Properties predicted by machine learning for materials that may not exist (not calculations)

- tetragonal bismuth pentafluoride (space group I4/m), O-on-Bi substitution: ML-r²SCAN+rVV10 with HSE06 band edges (remark: further charges may be stable) trap level E_t − E_v (0/+) 1.66 eV
- tetragonal As2 Rh1 Zr1 (space group P4/nmm), (102) surface plane: ML-r2SCAN meta-GGA adsorption energy E_ads of Cl at the r2SCAN level -2.02 eV
- trigonal As1 O6 Sr1 Ta1 (space group P312), (2-1-12) surface plane: ML-r2SCAN meta-GGA E_vac − E_VBM 7.04 eV
- amorphous S68Ag5Se27: ML-r²SCAN+rVV10 (remark: a learned potential made the glass) elastic modulus 13.2 GPa
- BaMg2Si6S5 (space group P-1): ML-r²SCAN+rVV10 direction-averaged coefficient of linear thermal expansion (CLTE) at room temperature 8.6 ppm/K
- cubic cadmium sulphide (space group Fm-3m), Ni-on-Cd substitution, at the allowed chemical potentials that minimize its formation energy: ML-r²SCAN with HSE06 band edges (remark: further charges may be stable) formation energy for E_F in the middle of the band gap 0.44 eV
- La2PtIn (space group Cmcm), (310) surface: ML-RPBE energy of hydrogen adsorption with the revised Perdew–Burke–Ernzerhof (RPBE) functional -0.57 eV
- Pb2NdSc3O8 (space group Pcca), at 300 K: ML-r2SCAN meta-GGA phonon thermal conductivity of the isotopically pure crystal 2.03 W/mK